| crystal | symmetry | theory | static dielectric constant κ |
|---|---|---|---|
| La3InO6 | R-3 | ML-r²SCAN and HSE06 | 15 |
| Ta2CuBi4B6O21 | Pmc21 | ML-r2SCAN meta-GGA | 25 |
| Mo2S5 | Cmcm | ML-r²SCAN+U+rVV10 and HSE06 | 9 |
| Be4Ta2O9 | P-3c1 | ML-r²SCANh | 14 |
| BiOBr | P4/nmm | ML-r²SCAN and r²SCAN+rVV10 | 38 |
| Na2Li4B4CO7 | C2/m | ML-r²SCAN+U and HSE06 | 7 |
| CoH3Rh2S6 | P-1 | ML-r²SCAN+U | 13 |
| Na2Ti2InHg2O3F11 | P1 | ML-r2SCAN meta-GGA | 13 |
| Pt(SO3)2 | P21/c | ML-r2SCAN meta-GGA | 6.3 |
| RuSF3 | P212121 | ML-r²SCAN and HSE06 | 7 |
| K2Cd(CS3)2 | R-3m | ML-r2SCAN meta-GGA | 8 |
| ZnIn2Se3Te | P1 | ML-r²SCAN and r²SCAN+rVV10 | 11 |